formula; symmetry; theory; birefringence
orthorhombic VTaO4; Cmm2, #35; ML-HSE06 hybrid DFT; 0.14
orthorhombic TlY2SbTe5; Pnma, #62; ML-r2SCAN, of the electrons alone, at long wavelengths; 0.31
rhombohedral SrU4O8; R-3m, #166; ML-PBEsol+U; 0.89
orthorhombic Cs2AgVS4; Fddd, #70; ML-r2SCAN and r2SCAN+rVV10; 0.33
Zn3W3Se5S14; Fm-3m; ML-HSE06, of the electrons alone, at long wavelengths; 0.01
orthorhombic CuHg2AlTe4; Pmn21, #31; ML-r2SCAN and r2SCAN+rVV10; 0.10
monoclinic TbSc3Co9B3O24; C2/c, #15; ML-r2SCAN, of the electrons alone, at long wavelengths; 0.09
orthorhombic BaCe2O4; Pnma, #62; ML-r2SCAN+U and HSE06; 0.03
monoclinic CoNSe; C2/m, #12; ML-r2SCAN+U+rVV10 and HSE06; 0.76
triclinic Tm3Ag2HS6O24; P-1, #2; ML-HSE06 hybrid DFT; 0.03
tetragonal K2Bi2Hf3O10; I4/mmm, #139; ML-HSE06, on the structure from r2SCAN+U, of the electrons alone, at long wavelengths; 0.12
monoclinic YGaSe2; Cm, #8; ML-HSE06 hybrid DFT; 0.44
rhombohedral Cs2LiYCl6 (CLYC); R-3m, #166; ML-r2SCAN and r2SCAN+rVV10; 0.01
HgAlPSe; C2; ML-HSE06 hybrid DFT; 0.10
monoclinic YMnSeO6; C2/c, #15; ML-r2SCAN+U and HSE06; 0.23
orthorhombic Ag2GaO(BO3); Pnma, #62; ML-HSE06 hybrid DFT; 0.05